# Surrogate-model predictions for possibly hypothetical materials (not simulated directly)

CsLi4NbO5 (space group P-1), O vacancy (VO) / ML-DFT-HSE06 (remark: further charges may be stable) / E(0/-) - E_VBM 4.89 eV
Zn2MnVN4 (space group I-42m), (102) surface / ML-DFT-r2SCAN / surface energy 1.39 J/m^2
O3SrPt8 (space group R3m) / ML-DFT-r2SCAN / plasma frequency 3.71 eV
Al(100) [Fm-3m] on ScAlO3(100) [Pnma] / ML-r2SCAN+rVV10 with HSE06 band edges (remark: this method failed a lab check) / n-SBH 1.93 eV